{"formula": "intermetallic Sr4PdIn3", "sg": "P4/mmm, No. 123", "case": "(100) surface plane", "xc": "ML-DFT-r2SCAN", "WF [eV]": 3.05}
{"formula": "bilayer MnC2O2S2", "xc": "ML-r²SCAN+rVV10", "remark": "this method failed a lab check", "separation work [J/m²]": 0.226}
{"formula": "rubidium yttrium bismuth selenide Rb3Y2BiSe6", "sg": "C2/m, No. 12", "xc": "ML-r²SCAN+rVV10", "predicted Eg [eV]": 2.80}
{"formula": "Ca2In3Ga6", "sg": "Cmcm", "xc": "ML-DFT-r2SCAN", "formation energy per atom [eV per atom]": -0.30}